Compound	Space group	Functional	ρλ along the most favorable axis [×10⁻¹⁶ Ω m²]
Pt2GeBi3	P2_1	ML-r2SCAN meta-GGA	22.2
ScHf4Mn	C2/m	ML-r2SCAN meta-GGA	16.0
W2Rh3Ir3	Amm2	ML-r2SCAN meta-GGA	10.4
Sr2ErMg5Cu4O11	Amm2	ML-r2SCAN meta-GGA	29.7